BaSrNi3Ag (No. 25); ML-r²SCAN; energy of formation: 0.01 eV per atom
Sr2HfZrTe2S4 (No. 11); ML-r2SCANh; energy of formation: -1.91 eV per atom
PdTi2Se6 (No. 148); ML-HSE06+D3; energy of formation: -0.89 eV per atom
Ag2BiNi2V3O12 (No. 142); ML-r2SCAN+U; energy of formation: -1.78 eV per atom